At the ML-r2SCAN meta-GGA level, InSnS$_{2}$ [P4/mmm] shows a shear modulus of 22 GPa.
At the ML-r2SCAN meta-GGA level, CaMo$_{2}$Sb$_{2}$ [P$\bar{6}$m2] shows a shear modulus of 30 GPa.